Estimates for ideal, clean interfaces

Calculations on a film of CsCl-type NdCd (100) on tetragonal Sr3Ti2O7 (001) with estimated r²SCAN+rVV10 (remark: this method failed a lab check: work of separation) yield a work of separation W_sep of 2 J/m2.